Calculated results with some random noise added

{"formula": "diamond cubic Si", "sg": "Fd-3m", "case": "complex of boron replacing a silicon atom and gallium replacing a silicon atom", "xc": "approximate HSE06", "transition level above valence band (-1/-2) [eV]": 0.36}
{"formula": "monoclinic HfO2", "case": "Nb_Hf-S_O pair", "xc": "approximate HSE06", "remark": "a level of Nb_Hf–S_O may be missing", "E(+3/+1) − E_VBM [eV]": 1.88}
{"formula": "InGaZnO4", "sg": "P2/m", "case": "1NN complex of the Zn monovacancy with N substituting for O, an ordered alloy", "xc": "approximate HSE06", "remark": "N_O–v_Zn(-3) can rearrange into a lower defect; N_O–v_Zn can rearrange into a lower defect; at or just beyond a band edge in HSE06", "thermodynamic -2/-3 level above the valence band [eV]": 3.25}
{"formula": "monoclinic ZrO2", "sg": "P21/c", "case": "1NN complex of a single La atom replacing Zr with Sr occupying one Zr site", "xc": "approximate HSE06", "remark": "the host may rearrange around La_Zr–Sr_Zr(0); the host may rearrange around La_Zr–Sr_Zr(-1)", "position of the 0/-1 level above the VBM [eV]": 1}
{"formula": "MgO", "sg": "Fm-3m", "case": "O vacancy", "xc": "approximate HSE06", "transition level above valence band (+1/0) [eV]": 3.55}
{"formula": "4H-SiC", "case": "Al on Si's site next to Al on Si's site", "xc": "approximate HSE06", "location of ε(-1/-2) above the valence band edge [eV]": 0.98}
{"formula": "HfZrO4", "sg": "Pc", "case": "N_O-Y_Zr pair, an ordered alloy", "xc": "approximate HSE06", "transition level above valence band (+1/0) [eV]": 1.8}
{"formula": "α-Al2O3", "case": "vacant O site adjacent to a vacancy left by a missing O atom", "xc": "approximate HSE06", "ε(+2/+1) − E_V [eV]": 3.73}
{"formula": "hexagonal La2O3", "sg": "P-3m1", "case": "C on La's site", "xc": "approximate HSE06", "remark": "C_La(-3) can rearrange into a lower defect; C_La can rearrange into a lower defect; the host may rearrange around C_La(-3)", "transition level for +1/-3 relative to the VBM [eV]": 3.96}
{"formula": "β-Ga2O3", "sg": "C2/m", "case": "nearest-neighbor pair of Li at a Ga site and F on the O site", "xc": "approximate HSE06", "energy of the +1/0 transition above the valence band top [eV]": 1.26}
{"formula": "orthorhombic Si2N2O", "case": "O on N's site next to a vacancy of Si", "xc": "approximate HSE06", "remark": "O_N–v_Si can rearrange into a lower defect", "transition level for -1/-2 relative to the VBM [eV]": 3.4}
{"formula": "zinc-blende GaAs", "sg": "F-43m", "case": "complex of an O atom occupying an As site and Si in place of one Ga atom", "xc": "approximate HSE06", "remark": "O_As–Si_Ga(-2) has rearranged away from the named sites", "0/-2 charge-state transition energy above the VBM [eV]": 1.08}
{"formula": "zinc-blende GaSb", "case": "Be_Ga-V_Sb complex", "xc": "approximate HSE06", "remark": "the host may rearrange around Be_Ga–v_Sb(-2)", "E(0/-2) − E_VBM [eV]": 0.72}
{"formula": "bixbyite In2O3", "case": "Zr_In-V_O complex", "xc": "approximate HSE06", "transition level above valence band (+3/+2) [eV]": 2.4}
{"formula": "zinc-blende SiGe", "case": "substitutional Ga on the Si site and the F_i defect on neighbouring sites, an ordered alloy", "xc": "approximate HSE06", "remark": "Ga_Si–F_i(0) can rearrange into a lower defect; Ga_Si–F_i can rearrange into a lower defect", "0/-2 ionization level above the VBM [eV]": 0.88}